According to ML-r2SCAN+rVV10 with HSE06 band edges, the Cs vacancy (V_Cs) in Ba₃CsSe₄I (I4/mcm) (defect formation energy minimized over growth conditions) (remark: further charges may be stable) has a formation energy with Fermi level at valence band top (charge +2) of 1.1 eV.

At the ML-r2SCAN with HSE06 band edges level, the In vacancy (V_In) in barium indium aluminum oxide Ba₂InAlO₅ (Imma) (defect formation energy minimized over growth conditions) (remark: further charges may be stable) shows a formation energy with Fermi level at valence band top (charge +2) of 3.6 eV.

According to ML-r2SCAN with HSE06 band edges, Si vacancy in Ag2PbSiSe2S2 (C2) (in the growth that favours it most) (remark: further charges may be stable) has a formation energy with Fermi level at valence band top (charge +2) of 1.9 eV.

According to ML-r2SCAN with HSE06 band edges, N on O's site in ErBi2O4Cl (P4/mmm) (in the growth that favours it most) (remark: further charges may be stable) has a formation energy with Fermi level at valence band top (charge +2) of 1.3 eV.

At the ML-r2SCAN with HSE06 band edges level, the Nb self-interstitial (Nbᵢ) in yttrium niobium oxide YNbO₄ (P2/c) (defect formation energy minimized over growth conditions) (remark: further charges may be stable) shows a formation energy with Fermi level at valence band top (charge +2) of -3.6 eV.

According to ML-r2SCAN with HSE06 band edges, Zn on W's site in WMo3Te2Se6 (P3m1) (in the growth that favours it most) (remark: further charges may be stable) has a formation energy with Fermi level at valence band top (charge +2) of 2.4 eV.

At the ML-r2SCAN with HSE06 band edges level, the O vacancy (V_O) in strontium titanium oxide Sr₂TiO₄ (Pbam) (defect formation energy minimized over growth conditions) (remark: further charges may be stable) shows a formation energy with Fermi level at valence band top (charge +2) of -5.9 eV.

According to ML-r2SCAN with HSE06 band edges, Al on Ti's site in In2Ti2O7 (C2/m) (in the growth that favours it most) (remark: further charges may be stable) has a formation energy with Fermi level at valence band top (charge +2) of -0.3 eV.

At the ML-r2SCAN+rVV10 with HSE06 band edges level, interstitial As in As2S3 (Pnma) (in the growth that favours it most) (remark: further charges may be stable) shows a formation energy with Fermi level at valence band top (charge +2) of -0.1 eV.

According to ML-r2SCAN with HSE06 band edges, C substituting for P (C_P) in zinc phosphide Zn₇P₁₀ (Fdd2) (defect formation energy minimized over growth conditions) (remark: further charges may be stable) has a formation energy with Fermi level at valence band top (charge +2) of 2.3 eV.

At the ML-r2SCAN+rVV10 with HSE06 band edges level, Cu substituting for Ca (Cu_Ca) in calcium sulfide CaS (I4₁md) (defect formation energy minimized over growth conditions) (remark: further charges may be stable) shows a formation energy with Fermi level at valence band top (charge +2) of 0.7 eV.

At the ML-r2SCAN with HSE06 band edges level, V on Zn's site in Zn4MgS5 (I-4) (in the growth that favours it most) (remark: further charges may be stable) shows a formation energy with Fermi level at valence band top (charge +2) of -1.0 eV.

At the ML-r2SCAN with HSE06 band edges level, a N-on-O antisite (N_O) in Ca₂O(SiN₂) (R-3m) (defect formation energy minimized over growth conditions) (remark: further charges may be stable) shows a formation energy with Fermi level at valence band top (charge +2) of 0.7 eV.

According to ML-r2SCAN with HSE06 band edges, Rh substituting for Pd (Rh_Pd) in lanthanum palladium sulfide La₂Pd₂S₅ (P4₂/m) (defect formation energy minimized over growth conditions) (remark: further charges may be stable) has a formation energy with Fermi level at valence band top (charge +2) of -0.1 eV.

At the ML-r2SCAN with HSE06 band edges level, a Pu-on-Te antisite (Pu_Te) in BaPuTeO₅F₂ (P2₁/c) (defect formation energy minimized over growth conditions) (remark: further charges may be stable) shows a formation energy with Fermi level at valence band top (charge +2) of 0.0 eV.

At the ML-r2SCAN with HSE06 band edges level, Fe on Ga's site in Ga4As3P (P-43m) (in the growth that favours it most) (remark: further charges may be stable) shows a formation energy with Fermi level at valence band top (charge +2) of 2.3 eV.

According to ML-r2SCAN with HSE06 band edges, Cr substituting for Zr (Cr_Zr) in zirconium oxide ZrO₂ (Pbca) (defect formation energy minimized over growth conditions) (remark: further charges may be stable) has a formation energy with Fermi level at valence band top (charge +2) of -0.7 eV.

At the ML-r2SCAN+rVV10 with HSE06 band edges level, Ga on Sb's site in SbGa3S4 (Cc) (in the growth that favours it most) (remark: further charges may be stable) shows a formation energy with Fermi level at valence band top (charge +2) of -0.2 eV.

At the ML-r2SCAN with HSE06 band edges level, the B vacancy (V_B) in B₄As₃Sb (P-43m) (defect formation energy minimized over growth conditions) (remark: further charges may be stable) shows a formation energy with Fermi level at valence band top (charge +2) of 3.4 eV.

At the ML-r2SCAN with HSE06 band edges level, the Ac vacancy (V_Ac) in actinium tantalum oxide AcTaO₄ (C2/c) (defect formation energy minimized over growth conditions) (remark: further charges may be stable) shows a formation energy with Fermi level at valence band top (charge +2) of 3.5 eV.

At the ML-r2SCAN with HSE06 band edges level, vanadium substituting for Zn in BeZnSi₂P₄ (I-4) (defect formation energy minimized over growth conditions) (remark: further charges may be stable) shows a formation energy with Fermi level at valence band top (charge +2) of 0.7 eV.

According to ML-r2SCAN with HSE06 band edges, Fe substituting for Li (Fe_Li) in LiGeBO₄ (I-4) (defect formation energy minimized over growth conditions) (remark: further charges may be stable) has a formation energy with Fermi level at valence band top (charge +2) of -4.2 eV.

At the ML-r2SCAN with HSE06 band edges level, the vanadium vacancy (Vac_V) in bismuth vanadium oxide Bi₂₅VO₄₀ (C2) (defect formation energy minimized over growth conditions) (remark: further charges may be stable) shows a formation energy with Fermi level at valence band top (charge +2) of 1.7 eV.

At the ML-r2SCAN with HSE06 band edges level, the O vacancy (V_O) in SrSb₂O₄ (C2/m) (defect formation energy minimized over growth conditions) (remark: further charges may be stable) shows a formation energy with Fermi level at valence band top (charge +2) of -2.7 eV.

At the ML-r2SCAN with HSE06 band edges level, Cs substituting for Re (Cs_Re) in lithium rhenium oxide Li₅ReO₆ (C2/m) (defect formation energy minimized over growth conditions) (remark: further charges may be stable) shows a formation energy with Fermi level at valence band top (charge +2) of 3.1 eV.

According to ML-r2SCAN with HSE06 band edges, Li substituting for Mg (Li_Mg) in barium magnesium niobium oxide Ba₃MgNb₂O₉ (P-3m1) (defect formation energy minimized over growth conditions) (remark: further charges may be stable) has a formation energy with Fermi level at valence band top (charge +2) of -0.4 eV.

According to ML-r2SCAN with HSE06 band edges, a Sb-on-Ca antisite (Sb_Ca) in CaSb₂O₄ (P4₂/mbc) (defect formation energy minimized over growth conditions) (remark: further charges may be stable) has a formation energy with Fermi level at valence band top (charge +2) of -2.2 eV.

According to ML-r2SCAN+rVV10 with HSE06 band edges, C substituting for Se (C_Se) in sodium samarium selenide NaSmSe₂ (R-3m) (defect formation energy minimized over growth conditions) (remark: further charges may be stable) has a formation energy with Fermi level at valence band top (charge +2) of 2.0 eV.

According to ML-r2SCAN+rVV10 with HSE06 band edges, N on S's site in HfS3 (P21/m) (in the growth that favours it most) (remark: further charges may be stable) has a formation energy with Fermi level at valence band top (charge +2) of 2.2 eV.

According to ML-r2SCAN+rVV10 with HSE06 band edges, the O self-interstitial (Oᵢ) in Mg₂SiO₄ (I-42d) (defect formation energy minimized over growth conditions) (remark: further charges may be stable) has a formation energy with Fermi level at valence band top (charge +2) of 1.9 eV.

At the ML-r2SCAN with HSE06 band edges level, the Ge self-interstitial (Geᵢ) in SrGe₄O₉ (C2) (defect formation energy minimized over growth conditions) (remark: further charges may be stable) shows a formation energy with Fermi level at valence band top (charge +2) of -4.7 eV.

According to ML-r2SCAN+rVV10 with HSE06 band edges, Be on Zn's site in BeZnS2 (Pna21) (in the growth that favours it most) (remark: further charges may be stable) has a formation energy with Fermi level at valence band top (charge +2) of 0.9 eV.